ML-r2SCAN predicts that Sr$_{24}$NbV$_{15}$O$_{64}$ (strontium niobium vanadium oxide) (R3m) has a formation energy from the elements of -3.13 eV atom⁻¹.